Estimates for ideal, clean interfaces

crystal	theory	remark	work of separation [J/m²]
fcc Cu(100)/cubic KBr(100) stack	surrogate r²SCAN+rVV10	this method failed a lab check: work of separation	0.39